Estimates, from a fitted model

For each compound: ML-estimated bulk modulus [GPa]; ML-estimated shear modulus [GPa]; ML-estimated Debye temperature [K]
YNi3B: 150, 74, 406
TiAg$_{8}$S$_{5.88}$Se$_{0.12}$: 56, 14.6, 173
Ni$_{5}$Si$_{2}$: 200, 71, 445
Li$_{2.95}$Na$_{0.05}$TaO$_{4}$: 96, 61, 483
CoGeSn (F$\bar{4}$3m, No. 216): 127, 63, 347
Sr$_{2}$InBiO$_{6}$: 138, 62, 390
Eu2S3O12: 49.0, 26.3, 330
Ir$_{0.5}$Ru$_{0.5}$ (P6$_{3}$/mmc, No. 194): 330, 201, 455